Estimated by a model fitted to DFT

Q: What does surrogate r²SCAN+rVV10 give for Pm-3m Ni3Ge(100) on P63/mmc Lu(10-10)?
A: The ideal work of separation is 4.56 J m⁻².